Values estimated by a neural network for known or invented materials (not calculations).

GaNbO4 (gallium niobate) (C2/m), (110) slab by an ML model of the study of adsorption in HSE06 (starting from r2SCAN's structures) -> adsorption energy E_ads of OH calculated with the HSE06 hybrid functional 2.0 eV
La2ZnGa (P4/mmm) by ML-DFT-r2SCAN (remark: without LO-TO splitting) -> ω_max(Γ) 153 cm⁻¹